Machine-learning estimates, not calculations

- m-HfO2, Be substituting for Hf neighboring Sc substituting for Hf: ML-estimated hybrid DFT (HSE06) binding energy for neutral defects (positive if bound) 1.09 eV
- hexagonal GaN, Mg substituting for Ga neighboring interstitial Co: ML-predicted hybrid DFT (HSE06) binding energy for neutral defects (positive if bound) 3.84 eV
- alpha-Al2O3 in R-3c, C on Al's site next to Cd on Al's site: estimated hybrid DFT (HSE06) binding energy for (C_Al–Cd_Al)•• formed from C_Al•• + Cd_Al× (positive if bound) 0.96 eV
- 2H-AlN, As substituting for N neighboring Sc substituting for Al: ML-hybrid DFT (HSE06) binding energy for (As_N–Sc_Al)••• formed from As_N••• + Sc_Al× (positive if bound) 0.58 eV